Machine-learning estimates, not calculations

* ZrO2 in P42/nmc, +1 state of vacancy-assisted As on O sites (with V_O), tetragonal: ML-estimated r2SCAN migration barrier 2.21 eV
* SiC in P63mc, diffusing Bi interstitials in charge state -1, 4H: ML-predicted r2SCAN migration energy 1.65 eV
* GeO2, interstitial Co atom in the +1 charge state, rutile: ML-r2SCAN activation energy for migration 0.48 eV
* rock-salt ZrN, Nb_Zr-V_Zr pair: ML-r2SCAN migration barrier 4.38 eV
* β-Ga2O3, Li_Ga–V_Ga pair in charge state -5: ML-r2SCAN migration energy 1.59 eV
* Sc2O3, Co interstitial, q = 0, bixbyite: surrogate r2SCAN rate-limiting migration barrier 0.73 eV
* Si in Fd-3m, vacancy-mediated W_Si (V_Si partner) in charge state 0, diamond-cubic: ML-r2SCAN activation energy for migration 2.28 eV
* Al2O3, F_int in the +1 charge state, θ-phase: ML-predicted r2SCAN migration barrier 1.35 eV
* TiO2 in I41/amd, +2 state of interstitial Co, anatase: estimated HSE06 diffusion barrier 0.87 eV
* zinc-blende ZnS, mobile interstitial N in charge state 0: estimated r2SCAN activation energy for migration 1.52 eV
* GaSb in F-43m, 0 state of vacancy-mediated C_Ga (V_Ga partner), zinc-blende: ML-estimated r2SCAN migration energy 2.23 eV
* InP, Cr interstitial in charge state +3, zinc-blende: ML-HSE06 diffusion barrier 1.51 eV
* YF3, As_int [+1], orthorhombic: ML-estimated r2SCAN rate-limiting migration barrier 0.96 eV
* α-quartz SiO2, N(i), q = +1: ML-r2SCAN rate-limiting migration barrier 1.35 eV
* rhombohedral YOF, As on interstitial sites carrying total charge +5: ML-predicted r2SCAN rate-limiting migration barrier 2.5 eV
* zircon, ZrSiO4, Zn_i in charge state +2: ML-predicted r2SCAN migration barrier 0.1 eV